Machine-learning estimates, not calculations

zinc-blende GaSb (F-43m), complex of a Cl_Sb substitution and a Mg atom occupying a Ga site by surrogate HSE06 -> binding energy (positive if they attract) (Fermi level at the valence band's top) 1.14 eV
4H-SiC, Sb on Si's site next to a vacancy of Si by ML-HSE06 -> binding energy (positive if they attract) (Sb_Si(+1) + v_Si(0) → Sb_Si–v_Si(+1)) 0.22 eV
beta-Si3N4 (P63/m), Ge on the Si site paired with Se at a N site by estimated HSE06 -> energy released by the reaction Ge_Si(0) + Se_N(+1) → Ge_Si–Se_N(+1) 0.04 eV
rutile SnO2 (P42/mnm), Ca on the Sn sublattice and substitutional Ni on the Sn site on neighbouring sites by surrogate HSE06 -> binding energy (positive if they attract) (Fermi level at the valence band's top) 0.85 eV
silicon, As on Si's site next to interstitial Fe by estimated HSE06 -> binding energy (positive if they attract) (As_Si(+1) + Fe_i(+1) → As_Si–Fe_i(+2)) -0.45 eV
alpha-GaN, nearest-neighbour configuration of Y at a site normally held by Ga and Be at a site normally held by Ga by ML-estimated HSE06 -> E_B (neutral) 0.36 eV
low quartz (SiO2), Cu at a site normally held by Si and Sn on the Si sublattice side by side by estimated HSE06 -> neutral-state association energy 0.47 eV
monoclinic ZrO2 (P21/c), Sc on the Zr site paired with a Zr vacancy by surrogate HSE06 -> pair binding energy at total charge -1 0.22 eV
HfSiO4 (I41/amd), Mo_Hf substitution paired with scandium replacing a silicon atom by ML-estimated HSE06 -> pair binding energy (Mo_Hf(+2) + Sc_Si(-1) → Mo_Hf–Sc_Si(+1)) 1.09 eV
C-type Sc2O3, Ag on Sc's site next to interstitial C by estimated HSE06 -> pair binding energy (Ag_Sc(-2) + C_i(-1) → Ag_Sc–C_i(-3)) 0.01 eV
wurtzite AlN, Fe on Al's site next to a vacancy of Al by ML-predicted HSE06 -> energy released by the reaction Fe_Al(0) + v_Al(+1) → Fe_Al–v_Al(+1) 0.19 eV
cubic InP (F-43m), Sr at a site normally held by In and the Ta-on-In substitution on neighbouring sites by ML-predicted HSE06 -> energy lowering upon pairing, Sr_In(-1) + Ta_In(+2) → Sr_In–Ta_In(+1) 0.71 eV